## KO6TaW (P21), (100) surface
ML-r²SCAN results
IP: 5.47 eV